Surrogate-model predictions

Formula; Method; Remark; Work of separation [J m-2]
CrB-type NiB(010)/rhombohedral NiS(112̄0); ML-predicted r2SCAN+rVV10; -; 1.69
cubic NbC(100)/1T'-MoTe₂(001); ML-predicted r2SCAN+rVV10; -; 0.83
α-Pt₂Si(101)/cubic Nb₃Pt(100); ML-predicted r2SCAN+rVV10; -; 3.77
Im-3m W(110) on P42/mnm CoGa3(001); ML-predicted r2SCAN+rVV10; -; 3.95
hexagonal MgB₂(101̄0)/cubic Rb₂Te(111); ML-predicted r2SCAN+rVV10; this method failed a lab check: work of separation; 0.66
rhombohedral Ca₂Pt₃O₈(0001)/InSe(0001) [P6₃/mmc]; ML-predicted r2SCAN+rVV10; -; 0.44
orthorhombic Y₄C₅(110)/cubic Xe(111); ML-predicted r2SCAN+rVV10; this method failed a lab check: work of separation; 0.23
hexagonal AlN(101̄0)/cubic CsH(100); ML-predicted r2SCAN+rVV10; -; 0.79
R-3m Bi(0001) on Fm-3m HfN(100); ML-predicted r2SCAN+rVV10; -; 0.96
bcc W(110)/orthorhombic BiF₃(101); ML-predicted r2SCAN+rVV10; this method failed a lab check: work of separation; 1.4
P21/m MoTe2(001) on P4/nmm BaHCl(001); ML-predicted r2SCAN+rVV10; this method failed a lab check: work of separation; 0.23
tetragonal AlInP₂(112) [zincblende (110)]/cubic BaZrO₃(110); ML-predicted r2SCAN+rVV10; -; 1.52
anti-ThCr2Si2-type Gd₂BiO₂(001)/tetragonal Ga₂AsP(100) [zincblende (110)]; ML-predicted r2SCAN+rVV10; this method failed a lab check: work of separation; 1.88
PuBr3-type DyCl₃(010)/cubic CdS(110); ML-predicted r2SCAN+rVV10; -; 0.21
orthorhombic MoP₂(010)/tetragonal RuIn₃(001); ML-predicted r2SCAN+rVV10; this method failed a lab check: work of separation; 1.62
R-3c LaCuO3(11-20) on Pm-3m ThTe(110); ML-predicted r2SCAN+rVV10; -; 5.86
cubic Li₂S(111)/tetragonal Ba₂OTe(001); ML-predicted r2SCAN+rVV10; -; 0.33
I4/mmm ZrH2(112) on R-3m LiCoO2(0001); ML-predicted r2SCAN+rVV10; this method failed a lab check: work of separation; 2.28
tetragonal YB₄(110)/tetragonal PrOI(001); ML-predicted r2SCAN+rVV10; this method failed a lab check: work of separation; 0.53
rock-salt InTe(111)/paraelectric BaAl₂O₄(0001); ML-predicted r2SCAN+rVV10; this method failed a lab check: work of separation; 0.71
P6/mmm LaZn5(0001) on R-3m Pt3Te4(0001); ML-predicted r2SCAN+rVV10; -; 1.1
Pmmn Cu3Al(001) on I4/mmm Ba2ZnN2(001); ML-predicted r2SCAN+rVV10; this method failed a lab check: work of separation; 1.73
P21/m Ir4Si5(10-1) on P-3m1 CaZn2As2(0001); ML-predicted r2SCAN+rVV10; this method failed a lab check: work of separation; 1.55
Pm-3n Nb3Au(100) on P63mc AlN(11-20); ML-predicted r2SCAN+rVV10; this method failed a lab check: work of separation; 3.17
Fm-3m VN(100) on P6/mmm YCu5(10-10); ML-predicted r2SCAN+rVV10; -; 2.03
Nb₂C(011̄2)/Ti(0001) interface; ML-predicted r2SCAN+rVV10; this method has passed no lab check, and failed one on pairs that react; 4.07
α-MoB(001)/cubic Rb₃AuO(110); ML-predicted r2SCAN+rVV10; this method failed a lab check: work of separation; 0.55
TiSi₂(111) [Fddd]/tetragonal Ti₅Te₄(110); ML-predicted r2SCAN+rVV10; -; 0.92
tetragonal V₃B₂(110)/hexagonal VB₂(101̄1); ML-predicted r2SCAN+rVV10; -; 5.67
BeO(101̄0)/Au(111) interface; ML-predicted r2SCAN+rVV10; this method failed a lab check: a work of adhesion's change between two substrates; 0.58
hexagonal Ru(0001)/hexagonal NbAu₂(101̄0); ML-predicted r2SCAN+rVV10; -; 5.4
rhombohedral GaF₃(011̄2)/orthorhombic BeSiN₂(010); ML-predicted r2SCAN+rVV10; -; 1.58